| compound | theory | remark | static dielectric constant ε_0 |
|---|---|---|---|
| amorphous Si50Al37Zr13 oxide | ML-r²SCAN | a learned potential made the glass | 6.60 |
| a-Bi30.9Ba11.4O57.7 | ML-r²SCAN | a learned potential made the glass | 18.4 |
| a-GaGeAsSe (atomic ratio Ga:Ge:As:Se = 40:20:15:25) | ML-r²SCAN | a learned potential made the glass | 17.2 |
| a-Hf15.5La10.7Y10.7O63.1 | ML-r²SCAN | a learned potential made the glass | 21.1 |
| a-Al28.4Ga11.6O60 | ML-r²SCAN | a learned potential made the glass | 9.4 |
| a-Sn25.5In9.4O65.1 | ML-r²SCAN | a learned potential made the glass | 15.1 |
| a-Si21.1La8.6Al6.1O64.2 | ML-r²SCAN | a learned potential made the glass | 8.9 |
| amorphous Ta78C13N9 at 2.483 g/cm³ | ML-r²SCAN | a learned potential made the glass | 17.6 |
| a-Al38.6Ti1.2O60.2 | ML-r²SCAN | a learned potential made the glass | 8.8 |
| a-SiCN:H (53 at.% Si, 28 at.% C, 5 at.% N and 14 at.% H, mass density 2.369 g cm⁻³) | ML-r²SCAN | a learned potential made the glass | 12.1 |
| a-Hf23.6Zr7.9Zn2.7O65.8 | ML-r²SCAN | a learned potential made the glass | 20.3 |
| a-AlAsS (atomic ratio Al:As:S = 25:4:71) | ML-r²SCAN | a learned potential made the glass | 7.43 |
| a-Ta18.9Zn12.7Ti2.8O65.6 | ML-r²SCAN | a learned potential made the glass | 18.3 |
| a-Sn16.6W9.8Ga4.3O69.2 | ML-r²SCAN | a learned potential made the glass | 12.7 |
| a-HfPSe (atomic ratio Hf:P:Se = 21:37:42) | ML-r²SCAN | a learned potential made the glass | 15.1 |
| a-Si20.4Al6.2W5.8O67.6 | ML-r²SCAN | a learned potential made the glass | 4.96 |
| amorphous Zr40Zn40Ga20 oxide | ML-r²SCAN | a learned potential made the glass | 17.6 |
| a-W15.8Si8.8Li6.9O68.5 | ML-r²SCAN | a learned potential made the glass | 7.7 |
| a-B20Si10.5W4.6O64.9 | ML-r²SCAN | a learned potential made the glass | 4.41 |
| a-SnGeTeSe (atomic ratio Sn:Ge:Te:Se = 5:25:3:67) | ML-r²SCAN | a learned potential made the glass | 9.2 |
| a-GeN (atomic ratio Ge:N = 53:47, mass density 2.488 g cm⁻³) | ML-r²SCAN | a learned potential made the glass | 14.9 |
| amorphous Zn42Ga39Te19 oxide | ML-r²SCAN | a learned potential made the glass | 13.1 |
| a-Hf19Al15.4Si1.4O64.1 | ML-r²SCAN | a learned potential made the glass | 14.1 |
| amorphous Ti84Nb12Pb4 oxide | ML-r²SCAN | a learned potential made the glass | 32.0 |
| a-B22.6La12.8Ca5.8O58.8 | ML-r²SCAN | a learned potential made the glass | 12.3 |
| a-Ca16.3Si15.4Bi9.2W3.1O28N28 | ML-r²SCAN | a learned potential made the glass | 15.1 |
| a-In19.8Hf12.8Sn4O63.4 | ML-r²SCAN | a learned potential made the glass | 17.1 |
| a-Ta13.5Al10.5Si8.9O67.2 | ML-r²SCAN | a learned potential made the glass | 9.0 |
| amorphous Se66Ca34 oxide | ML-r²SCAN | a learned potential made the glass | 9.2 |
| a-Hf15.7Zr12.5La12.1O29.8N29.8 | ML-r²SCAN | a learned potential made the glass | 26.3 |
| a-Zn46.9B2.5O50.6 | ML-r²SCAN | a learned potential made the glass | 11.8 |
| a-Al20.5Si10.2Y7.2O62 | ML-r²SCAN | a learned potential made the glass | 8.8 |